Surrogate-model predictions

surrogate HSE06 hybrid DFT gives Si_i-Pt_Si in diamond cubic Si in Fd-3m a binding energy (positive if they attract) (Pt_Si(0) + Si_i(+2) → Pt_Si–Si_i(+2)) of 1.85 eV.
surrogate HSE06 hybrid DFT predicts that Mg on Si's site next to a vacancy of Si in HfSiO4 in I41/amd has a binding energy (positive if they attract) (Fermi level at mid-gap) of -1.81 eV.
estimated HSE06 hybrid DFT gives Co_i-V_Ga in cubic GaP a binding energy (positive if they attract) (v_Ga(-1) + Co_i(+1) → v_Ga–Co_i(0)) of 1.44 eV.
surrogate HSE06 hybrid DFT predicts that P on Ge's site next to interstitial N in diamond-cubic Ge in Fd-3m has a binding energy (positive if they attract) (P_Ge(+1) + N_i(-1) → P_Ge–N_i(0)) of 0.91 eV.